Machine-learning estimates, not calculations

According to ML-estimated HSE06, a complex of Cl replacing an O atom and S on the O site in θ-Al2O3 has a binding energy (positive if they attract) (Cl_O(-1) + S_O(0) → Cl_O–S_O(-1)) of 0.57 eV.

According to ML-predicted HSE06, the C_Ga-Hf_Ga pair in wurtzite GaN has an energy lowering upon pairing, C_Ga(+1) + Hf_Ga(+1) → C_Ga–Hf_Ga(+2) of 0.04 eV.

According to estimated HSE06, an extra, interstitial iron atom beside nitrogen on the boron site in h-BN has a Fermi-level-dependent binding energy at the valence band's top of -0.71 eV.

At the estimated HSE06 level, C replacing an O atom next to the La vacancy in rhombohedral LaAlO3 shows an energy gain upon C_O(+6) + v_La(-3) → C_O–v_La(+3) of 4.51 eV.

At the ML-HSE06 level, a Si atom occupying a N site beside Fe in place of one Al atom in wurtzite AlN shows a reaction energy gain for Fe_Al(0) + Si_N(+3) → Fe_Al–Si_N(+3) of 1.73 eV.

According to ML-HSE06, Al on La's site next to W on La's site in A-La2O3 has a charge-neutral pair binding energy of 0.29 eV.

According to ML-predicted HSE06, a Hf_Y substitution paired with substitutional Sc on the Y sublattice in bixbyite Y2O3 has a fixed-charge binding energy for Hf_Y(+1) + Sc_Y(0) → Hf_Y–Sc_Y(+1) of 0.09 eV.

According to ML-HSE06, Ta substituting for Hf adjacent to the Zr-on-Si substitution in HfSiO4 (space group I41/amd) has a binding energy (positive if they attract) (Ta_Hf(-2) + Zr_Si(0) → Ta_Hf–Zr_Si(-2)) of 0.83 eV.

According to ML-predicted HSE06, substitutional S on the O sublattice next to a F atom at an interstitial site in β-Ga2O3 has a binding energy (positive if they attract) (S_O(+4) + F_i(0) → S_O–F_i(+4)) of 1.57 eV.

At the ML-HSE06 level, a nearest-neighbor pair of a Co_i interstitial and a vacant C site in diamond shows a binding energy (attraction positive) for v_C(-2) + Co_i(0) → v_C–Co_i(-2) of 6.84 eV.

According to ML-estimated HSE06, a complex of S substituting for Se and interstitial Fe in 2H-WSe2 has a fixed-charge binding energy (q = +2) of 0.01 eV.

According to ML-HSE06, the P_O-W_Ce pair in cubic CeO2 has a binding energy of the -2 complex of 1.23 eV.

At the surrogate HSE06 level, N at an O site paired with an extra, interstitial Li atom in monoclinic ZrO2 shows a E_B (neutral) of 3.92 eV.

At the surrogate HSE06 level, the P-on-C substitution directly beside the Au-on-Si substitution in 4H-SiC shows a complex binding energy, Au_Si(-3) + P_C(+1) → Au_Si–P_C(-2) of 2.07 eV.

According to estimated HSE06, Zn on the Si site beside F replacing an O atom in α-quartz SiO2 has a binding energy when E_F lies at the conduction band's bottom of -0.93 eV.

According to ML-predicted HSE06, the nearest-neighbour configuration of the Cu_i defect and an extra Cu atom between lattice sites in silicon has a binding energy (positive if they attract) (between neutral defects) of 0.63 eV.

At the ML-predicted HSE06 level, N on O's site next to P on Hf's site in monoclinic HfO2 (space group P21/c) shows a reaction energy gain for N_O(-1) + P_Hf(-1) → N_O–P_Hf(-2) of 0.24 eV.

At the ML-HSE06 level, Na on Hf's site next to P on O's site in Hf0.5Zr0.5O2 in hafnia's polar orthorhombic form, with Hf and Zr in alternate (001) planes shows a complex binding energy for total charge 0 of 2.65 eV.

At the surrogate HSE06 level, Be replacing an O atom next to substitutional N on the O sublattice in alpha-BeO shows a pair binding energy (Be_O(+4) + N_O(0) → Be_O–N_O(+4)) of 1.42 eV.

According to estimated HSE06, the nearest-neighbour pair of the Sr_Ge substitutional defect and Zn on the Ge sublattice in diamond-cubic Ge (space group Fd-3m) has a fixed-charge binding energy (q = 0) of 1.52 eV.

According to ML-HSE06, Zr substituting for In and the Zn-on-In substitution on neighbouring sites in crystalline InGaZnO4, with Ga and Zn ordered in rows has a stabilization energy of the pair in Zn_In(-1) + Zr_In(+1) → Zn_In–Zr_In(0) of 0.45 eV.

According to estimated HSE06, a complex of a H atom at an interstitial site and a Na interstitial in beta-Si3N4 has a fixed-charge binding energy for H_i(-1) + Na_i(+1) → H_i–Na_i(0) of 1.26 eV.

According to ML-estimated HSE06, a nearest-neighbor pair of a Ni_i interstitial and tellurium substituting for oxygen in anatase TiO2 (space group I41/amd) has a binding energy of the neutral pair of 0.31 eV.

According to surrogate HSE06, the 1NN complex of N at an interstitial site with S substituting for P in zinc-blende InP has a binding energy (positive if they attract) (S_P(+1) + N_i(0) → S_P–N_i(+1)) of 0.03 eV.